Estimates from a network trained on simulations for possibly hypothetical materials (not calculations)

ML-r2SCAN+rVV10 gives Ag(111) on ZnSe(110) (remark: this method failed a lab check) a work of separation per unit area of 0.8 J/m^2. ML-r2SCAN+rVV10 predicts that Gd2BiO2(001) on Ba2PCl(0001), fit 2 (remark: this method failed a lab check) has a work of separation per unit area of 1.0 J/m^2. ML-r2SCAN+rVV10 predicts that P63/mmc AgCoO2(10-10) on Pnma Ca2Sn(100) (remark: this method failed a lab check) has a work of separation per unit area of 1.9 J/m^2. ML-r2SCAN+rVV10 predicts that Cu3Au(110) on Ni(100) (remark: this method failed a lab check) has a work of separation per unit area of 3.9 J/m^2. ML-r2SCAN+rVV10 gives AcH2(110) on Zr(0001), fit 2 (remark: this method failed a lab check) a work of separation per unit area of 1.8 J/m^2. ML-r2SCAN+rVV10 gives Na(110) on MgCu2(111) (remark: this method failed a lab check) a work of separation per unit area of 1.4 J/m^2. ML-r2SCAN+rVV10 predicts that HfIr3(110) on PdP2O6(210) (remark: this method failed a lab check) has a work of separation per unit area of 2.2 J/m^2. ML-r2SCAN+rVV10 predicts that Fm-3m InTe(110) on P-43m Cu3VSe4(110) (remark: this method failed a lab check) has a work of separation per unit area of 0.7 J/m^2.